These calculated values have been blurred a little, so none is exact

## alpha-Al2O3 (space group R-3c), Mg_Al-Y_Al complex
approximate HSE06 results
ε(+2/+1) above the valence band maximum: 0.06 eV